Surrogate-model predictions

monoclinic HfO2, complex of an As atom occupying a Hf site and a C_O substitution by surrogate HSE06 (remark: shallow levels aren't counted) => thermodynamic -3/-5 level above the valence band 5.44 eV
BN in F-43m, 1NN complex of a single F interstitial with H at an interstitial site by ML-predicted HSE06 => binding energy (attraction positive) for F_i(-1) + H_i(-1) → F_i–H_i(-2) -0.1 eV